Estimates for ideal, clean interfaces

ScSe(100) on top of NdHg(111) / estimated r2SCAN+rVV10 / work of separation (WoS): 1.15 J/m^2
Ni<sub>3</sub>Ge(111) on top of V<sub>6</sub>C<sub>5</sub>(0001) / estimated r2SCAN+rVV10 / work of separation (WoS): 4.92 J/m^2
Cu(100) on top of CuS(0001) / estimated r2SCAN+rVV10 / work of separation (WoS): 1.9 J/m^2
Na(110) on top of VB<sub>2</sub>(10-12) / estimated r2SCAN+rVV10 / work of separation (WoS): 1.63 J/m^2
Pmmn Cu3Al(100) on P6/mmm ThIr5(11-21) / estimated r2SCAN+rVV10 / work of separation (WoS): 4.08 J/m^2
Hf<sub>2</sub>Si(001) on top of LaSe(100) / estimated r2SCAN+rVV10 / work of separation (WoS): 1.73 J/m^2
SnWO<sub>4</sub>(010) on top of YCrO<sub>3</sub>(001) / estimated r2SCAN+rVV10 / work of separation (WoS): 0.73 J/m^2
VIr<sub>3</sub>(100) on top of Bi<sub>2</sub>Ir<sub>2</sub>O<sub>7</sub>(100) / estimated r2SCAN+rVV10 / work of separation (WoS): 3.39 J/m^2